Estimated by a model fitted to DFT

HfZrO4 (HZO) in No. 7, B substituting for Zr adjacent to Ta substituting for Hf, an ordered alloy by ML-predicted HSE → binding energy (positive if they attract) (Fermi level at the host's own trapped hole's level) 0.16 eV
monoclinic hafnia, Cd substituting for Hf adjacent to interstitial Cu by surrogate HSE → binding energy (positive if they attract) (Cd_Hf(0) + Cu_i(+2) → Cd_Hf–Cu_i(+2)) 0.77 eV
beta-silicon nitride in No. 176, Ga substituting for Si adjacent to interstitial H by ML-HSE → binding energy (positive if they attract) (Fermi level at the conduction band's bottom) -0.46 eV
wurtzite gallium(III) nitride, Mn substituting for Ga adjacent to P substituting for N by estimated HSE → binding energy (positive if they attract) (Mn_Ga(+1) + P_N(0) → Mn_Ga–P_N(+1)) 0.81 eV